Surrogate-model predictions

ML-predicted HSE06 run on θ-aluminium oxide (space group C2/m), B_Al-Be_Al finished: binding energy E_b ((B_Al-Be_Al)⁺¹ from B_Al⁺¹ + Be_Al⁰, positive if bound) = 0.35 eV
surrogate HSE06 run on α-quartz silicon dioxide, Ca_Si-Fᵢ finished: binding energy E_b ((Ca_Si-Fᵢ)⁺¹ from Ca_Si⁺¹ + Fᵢ⁰, positive if bound) = 2.17 eV
surrogate HSE06 run on 4H-silicon carbide, Cr_C-Oᵢ finished: binding energy E_b (neutral pair from neutral constituents, positive if bound) = 1.27 eV
estimated HSE06 run on baddeleyite-type hafnium dioxide, Mn_Hf-N_O finished: binding energy E_b ((Mn_Hf-N_O)⁰ from Mn_Hf⁰ + N_O⁰, positive if bound) = 1.18 eV